Surrogate-model predictions

At the ML-predicted r2SCAN level, migration of interstitial germanium in CdTe in F-43m (zinc-blende, charge 0) shows a long-range migration barrier of 0.51 eV.
At the ML-estimated r2SCAN level, Zn-site La with an adjacent Zn vacancy [-1] in ZnTe (zinc-blende) shows a migration enthalpy of 1.66 eV.
According to ML-estimated r2SCAN, vacancy-mediated Bi_C (V_C partner) with charge -1 in 4H-SiC has a migration barrier of 4.84 eV.
According to surrogate HSE06, Sr interstitial in charge state +2 in Y2O3 (bixbyite) has a diffusion barrier of 1.77 eV.
At the ML-predicted HSE06 level, Ru in interstitial configuration [+2] in ZnO (wurtzite) shows an activation energy for migration of 1.51 eV.
At the surrogate HSE06 level, Se hopping via vacancies in ZrO2 in P42/nmc (tetragonal, on O's site, paired with a vacancy of O, charge +2) shows an activation energy for migration of 1.89 eV.
At the ML-HSE06 level, Hf(Ca) diffusing via V(Ca), q = -2 in CaF2 (fluorite-type) shows a migration barrier of 2.4 eV.
At the ML-r2SCAN level, vacancy-assisted Fe on Al sites (with V_Al) with charge -1 in α-Al2O3 shows an energy barrier for diffusion (excluding formation) of 2.77 eV.
According to ML-estimated r2SCAN, migration of interstitial Mn in YOF in R-3m (rhombohedral, charge +2) has a migration barrier of 2.1 eV.
According to ML-r2SCAN, the Ga_Se–V_Se complex carrying total charge +1 in ZnSe (zinc-blende) has a migration enthalpy of 1.84 eV.
At the ML-predicted r2SCAN level, Zr hopping via vacancies in TaN in P-6m2 (WC-type, on N's site, paired with a vacancy of N) shows a hopping barrier for long-range diffusion of 4.9 eV.
According to ML-estimated HSE06, mobile interstitial B in charge state +1 in crystalline InGaZnO4, with Ga and Zn ordered in rows has a migration barrier of 1.37 eV.
According to ML-estimated r2SCAN, Te migration by the interstitial mechanism in MoS2 in P63/mmc (bulk 2H, charge +1) has a migration barrier of 0.92 eV.
At the ML-predicted r2SCAN level, vacancy-assisted Sr on Al sites (with V_Al) with charge -4 in wurtzite AlN shows a diffusion barrier of 2.97 eV.
According to ML-estimated r2SCAN, Se in interstitial configuration, q = 0 in silicon has a migration barrier of 1.43 eV.
According to surrogate r2SCAN, migration of interstitial phosphorus in GeO2 in P3121 (α-quartz, charge +1) has a diffusion barrier of 1.36 eV.